Surrogate-model predictions

Sr(001) on HfO2(111) (baddeleyite structure); ML-estimated r²SCAN+rVV10 (remark: this method failed a lab check: a work of adhesion's change between two substrates); separation work: 0.87 J/m²
Ni3N(0001)/AlTi4N3(0001) interface; ML-estimated r²SCAN+rVV10; ideal work of separation (W_sep): 6.13 J/m²
TaAs(001)/Co2FeAl(100) interface; ML-estimated r²SCAN+rVV10; ideal work of separation (W_sep): 2.78 J/m²
TiW(110) [bcc (110)]/Mo2N(101) interface; ML-estimated r²SCAN+rVV10; ideal work of separation (W_sep): 4.9 J/m²
CoPt(001)/Ca2Ta2O7(100) interface; ML-estimated r²SCAN+rVV10 (remark: this method failed a lab check: work of separation); ideal work of separation (W_sep): 1.18 J/m²
P-31c Ti6O(0001) on P-3m1 Sb2Te(0001); ML-estimated r²SCAN+rVV10; ideal work of separation (W_sep): 2.04 J/m²
TiN(100)/CuAlS2(103) interface; ML-estimated r²SCAN+rVV10 (remark: this method failed a lab check: work of separation); ideal work of separation (W_sep): 1.03 J/m²
Rb2O(110)/Li2Se(110) interface; ML-estimated r²SCAN+rVV10; ideal work of separation (W_sep): 0.66 J/m²
PaAs(100)/BaPdS2(010) interface; ML-estimated r²SCAN+rVV10 (remark: this method failed a lab check: work of separation); ideal work of separation (W_sep): 0.95 J/m²
MoO3(100)/ZnSb(100) interface; ML-estimated r²SCAN+rVV10; ideal work of separation (W_sep): 0.35 J/m²
Pb(111)/Hf5Ge3(0001) interface; ML-estimated r²SCAN+rVV10; ideal work of separation (W_sep): 2.07 J/m²
Zr5Te4(110)/TlBiS2(01-12) interface; ML-estimated r²SCAN+rVV10 (remark: this method failed a lab check: work of separation); ideal work of separation (W_sep): 0.67 J/m²
Fm-3m CaTe(100) on I41/amd HfSiO4(110); ML-estimated r²SCAN+rVV10; ideal work of separation (W_sep): 0.51 J/m²
Ti3AlC(100)/CoGe(001) interface; ML-estimated r²SCAN+rVV10; ideal work of separation (W_sep): 3.82 J/m²
Ta-ended TaB2(0001)/TiN(001) interface; ML-estimated r²SCAN+rVV10 (remark: this method has passed no lab check, and failed one on pairs that react); separation work: 2.78 J/m²
Li(100)/CoSi(100) interface; ML-estimated r²SCAN+rVV10; ideal work of separation (W_sep): 2.11 J/m²